Crystal & Functional & Remark & n-type Schottky barrier [eV] \\
\hline
Al(111) [Fm-3m]/CaS(100) [Fm-3m] interface, fit 2 & ML-r2SCAN+rVV10 with HSE06 band edges & this method failed a lab check & 0.97 \\